Rough figures, taken from calculations and perturbed at random

Q: What does approximate r2SCAN give for In_Al + V_Al complex in the -3 charge state in Al2O3 (C2/m) (θ-phase)?
A: The migration barrier (along [0 1 0]) is 2.1 eV.

Task: estimate the approximate HSE06 result for nitrogen substituting for oxygen paired with scandium on the hafnium site in monoclinic HfO2 (remark: N_O–Sc_Hf(+3) has rearranged away from the named sites).
Answer: transition level above valence band (+3/+2) 1.99 eV

Q: What does approximate r2SCAN give for the -2 state of vacancy-mediated O_Si (V_Si partner) in SiC (F-43m) (3C, unpaired electrons: 2) (remark: If the spin changes on the way, to 0 unpaired electrons, the barrier in r2SCAN could be as low as 6.79 eV; If the spin changes on the way, to 0 unpaired electrons, the barrier in HSE06 could be as low as 6.85 eV; In r2SCAN, in the smaller cell, this record's own spin lies at only 7.41 eV at the highest saddle of the path with 0 unpaired electrons)?
A: The hopping barrier for long-range diffusion (in all three dimensions) is 8.82 eV.

Q: What does approximate HSE06 give for a nearest-neighbor pair of a Mg atom occupying a Si site and C in place of one N atom in β-Si3N4 (remark: C_N–Mg_Si can rearrange into a lower defect)?
A: The complex binding energy, C_N(-1) + Mg_Si(-2) → C_N–Mg_Si(-3) is -2.03 eV.